Surrogate-model predictions

Fm-3m Cu(100) on C2/c LuNbO4(110) / ML-estimated r2SCAN+rVV10 (remark: this method failed a lab check: work of separation) / ideal work of separation: 1.01 J/m^2
Zn(0001) on TiO2-ended BaTiO3(001) (cubic perovskite structure) / ML-estimated r2SCAN+rVV10 (remark: this method failed a lab check: a work of adhesion's change between two substrates) / ideal work of separation: 0.81 J/m^2
RuAl(110) in contact with β-YF3-type YF3(010) / ML-estimated r2SCAN+rVV10 (remark: this method failed a lab check: a work of adhesion's change between two substrates) / ideal work of separation: 0.42 J/m^2
C2/c LuNbO4(010) on Pnna GeAsSe(001) / ML-estimated r2SCAN+rVV10 / ideal work of separation: 0.37 J/m^2